{"compound": "BaSr2Sb2", "space_group": "P-3m1", "method": "ML-HSE", "electronic dielectric constant": 6.8}
{"compound": "Ge1 H2 Pt6", "space_group": "No. 63", "method": "ML-r²SCAN", "estimated bandgap [eV]": 0.0}
{"compound": "Co1 Ge2 Pt1", "space_group": "No. 11", "method": "ML-r²SCAN", "plasma energy [eV]": 3.5}
{"compound": "In1 Mg1 N3 Si1", "space_group": "No. 20", "method": "ML-r²SCAN", "shear modulus [GPa]": 87}
{"compound": "(100) Pt6 Sc2 Ti1 Zn3 surface", "space_group": "No. 139", "method": "ML-r²SCAN", "γ_surf [J m⁻²]": 1.6}
{"compound": "Be2 Br6 Ca2 S3 Si1", "space_group": "No. 2", "method": "ML-r²SCAN+D4", "bulk modulus K [GPa]": 21}
{"compound": "Cs1 F6 Ti1 Tl1", "space_group": "No. 149", "method": "ML-r²SCAN0", "remark": "without LO-TO splitting", "highest optical phonon frequency at Γ [1/cm]": 602}
{"compound": "crystalline Mo₃AuN₄ on top of hafnium oxide", "method": "ML-r²SCAN", "remark": "a learned potential made the glass; this method failed a lab check", "effective work function [eV]": 4.3}
{"compound": "bilayer PtI4O12", "method": "ML-r²SCAN+rVV10", "remark": "this method failed a lab check", "work of separation [J m⁻²]": 0.74}
{"compound": "InAlAs₂(110) with a Ca₅Si₃ overlayer", "method": "ML-r²SCAN with HSE06 band edges", "remark": "this method failed a lab check", "electron Schottky barrier [eV]": 0.4}
{"compound": "MgS₀.₃₁₂₅Te₀.₆₈₇₅/In₀.₄₃₇₅Al₀.₅₆₂₅As₀.₆₈₇₅Sb₀.₃₁₂₅, (001) orientation, at the in-plane lattice constant of InAs", "method": "ML-HSE06 + spin-orbit coupling", "remark": "this method failed a lab check", "barrier height for holes going from MgS₀.₃₁₂₅Te₀.₆₈₇₅ to In₀.₄₃₇₅Al₀.₅₆₂₅As₀.₆₈₇₅Sb₀.₃₁₂₅ [eV]": -1.0}
{"compound": "Al1 Pt11 Zr1", "space_group": "No. 15", "method": "ML-r²SCAN", "bulk modulus K [GPa]": 246}
{"compound": "Y2NbIr2", "space_group": "Immm", "system": "(011) surface", "method": "ML-r²SCAN", "γ_surf [J m⁻²]": 1.7}
{"compound": "Ta3W4C3", "space_group": "P4/nmm", "method": "ML-r²SCAN", "enthalpy of formation [eV atom⁻¹]": -0.4}
{"compound": "Al1 Sn7", "space_group": "No. 65", "method": "ML-r²SCAN", "plasma energy [eV]": 6.5}
{"compound": "C1 Fe1 O5", "space_group": "No. 55", "method": "ML-r²SCAN", "remark": "without LO-TO splitting", "highest optical phonon frequency at Γ [1/cm]": 1605}
{"compound": "Cr2 P2 Sr1", "space_group": "No. 62", "method": "ML-r²SCAN+rVV10", "estimated bandgap [eV]": 0.0}
{"compound": "tetragonal lanthanum oxybromide (001) deposited on tetragonal TiAlN₂(001) [rock salt (100)]", "method": "ML-r²SCAN+rVV10", "remark": "this method failed a lab check", "work of separation [J m⁻²]": 0.7}
{"compound": "Cmce Ga(001) on I4/mmm K2UO4(001)", "method": "ML-r²SCAN+rVV10", "remark": "this method failed a lab check", "work of separation [J m⁻²]": 0.7}
{"compound": "La2NOBr", "space_group": "C2/m", "method": "ML-r²SCAN+rVV10", "enthalpy of formation [eV atom⁻¹]": -2.6}
{"compound": "(10-12) Ta1 Zn2 surface", "space_group": "No. 194", "method": "ML-r²SCAN", "γ_surf [J m⁻²]": 2.2}
{"compound": "Se4 Te2 W3", "space_group": "No. 187", "system": "substitutional niobium on the tungsten site", "method": "ML-HSE", "remark": "further charges may be stable", "acceptor level (0/-1) above E_v [eV]": 0.1}
{"compound": "Au2 Cd5 La1", "space_group": "No. 71", "system": "neutral cadmium-site vacancy, Cd-rich", "method": "ML-r²SCAN", "defect formation enthalpy ΔH_f [eV]": 0.7}
{"compound": "Au9 Pd7 Pt1 Sc1", "space_group": "No. 2", "method": "ML-r²SCAN, from the Fermi surface", "mean free-carrier plasma frequency ω_pl [eV]": 4.5}